These calculated values have been blurred a little, so none is exact

Crystal, Symmetry, Case, Functional, Remark, Result
GaN, P63mc, "Pd interstitial, q = 0, wurtzite", approximate r2SCAN, -, migration barrier (within the (0 0 1) plane) 1.16 eV
ZnTe, F-43m, "Ga(Zn) diffusing via V(Zn) in the -1 charge state, zinc-blende", approximate r2SCAN, -, activation energy for migration (in all three dimensions) 1.51 eV
BN, -, "Cl_int(-1), hexagonal", approximate r2SCAN, -, migration barrier (within the (0 0 1) plane) 0.67 eV
SnO, P4/nmm, "O-site N with an adjacent O vacancy carrying total charge -1, tetragonal", approximate HSE06, "In r2SCAN, at the highest saddle, a mostly filled level lies 0.15 eV above the host's conduction edge, so with that method's gap the defect may not hold this charge there", rate-limiting migration barrier (within the (0 0 1) plane) 1.77 eV
SiC, -, "-1 state of Br interstitial, 3C", approximate r2SCAN, "The final single points moved r2SCAN's barrier by -0.14 eV, so it depends on the k-points, or on which electronic state a run finds", hopping barrier for long-range diffusion (in all three dimensions) 1.61 eV
BAs, F-43m, "migration of interstitial P, zinc-blende, charge -1", approximate r2SCAN, -, long-range migration barrier (in all three dimensions) 1.31 eV
Al2O3, -, "vacancy-assisted Y on Al sites (with V_Al) [-3], θ-phase", approximate HSE06, -, energy barrier for diffusion (excluding formation) (along [0 1 0]) 3.06 eV
GaP, -, "Mg on the Ga site paired with a Ga vacancy, q = -4, zinc-blende", approximate r2SCAN, "The guest and the vacancy have formal charges of one sign, so they may repel, and be kept together only by the definition; In r2SCAN a form with the empty site further from the guest, or the host further rearranged, lies up to 0.3 eV below the lowest compact form; The r2SCAN search in 216 sites also met a path whose top is at only about 1.8 eV", migration barrier (in all three dimensions) 2.45 eV